Output of a DFT surrogate:

| Crystal | Space group | Case | Theory | Remark | Result |
|---|---|---|---|---|---|
| MgCd3Se4 | #5 | - | ML-r2SCAN+rVV10 | - | average LTC at 300 K excluding isotope scattering, from r2SCAN Boltzmann transport calculations 4.0 W m⁻¹ K⁻¹ |
| Gd3BiO3 (100) [C2/m]/Nb5Se4 (100) [I4/m] interface | - | - | ML-r2SCAN+rVV10 | this method failed a lab check | work of separation 0.83 J/m² |
| KY(PO4)F | #12 | - | ML-DFT (r2SCAN) | - | effective mass of a hole (m*h) 8.1 mₑ |
| Sc2V3W6 | C2/m | - | ML-DFT (r2SCAN) | - | Drude plasma frequency 3.20 eV |
| Na5Pa2Sb3F30 | #46 | - | an ML model of an optimally tuned hybrid with spin-orbit coupling | - | predicted band gap Eg 9.52 eV |
| B9P74Ti17 glass | - | - | ML-DFT (r2SCAN) | a learned potential made the glass | density 3.64 g/cm^3 |
| Si1−xGex (x = 0.0625)/Si1−xGex (x = 0.84375) grown on Ge(001) | - | - | ML-HSE06+SOC | this method failed a lab check | valence-band edge of Si0.9375Ge0.0625 above that of Si0.15625Ge0.84375 -0.38 eV |
| ZnSiO3 (zinc metasilicate) | #51 | interchange of one Zn atom and one Si atom, charge: 0 | ML-r2SCAN+rVV10 | - | energy cost of swapping two nearby atoms 2.63 eV |
| B16BiAs8P7 | #82 | - | ML-evGW0 | - | predicted band gap Eg 1.77 eV |
| MgIn2SiN4 | #4 | - | ML-DFT (r2SCAN) | - | optical permittivity ε_opt 5.43 |
| In0.46Zn0.3Si0.24O1.47 glass | - | - | ML-DFT (r2SCAN) | a learned potential made the glass | static dielectric constant ε0 12.1 |
| GaZr2GeTe2 | #194 | - | ML-r2SCAN+rVV10 | - | incompressibility 57 GPa |